# Machine-learning estimates for materials that may not exist (not calculations)

ML-r2SCAN predicts that LiAuZn3 (P63mc) has a resistivity times mean free path of 11 ×10⁻¹⁶ Ω m².

ML-r²SCAN+rVV10 predicts that Sn₄S₃Se (P6/mmm) has a universal anisotropy index of 1.4.

ML-r2SCAN predicts that Nb₆ZnSb₂ (P6̄2m) has a bulk over shear modulus of 2.4.

ML-r²SCAN + spin-orbit coupling gives CuH23C20N10O5 (Pca21) a r2SCAN gap with the coupling of 1.7 eV.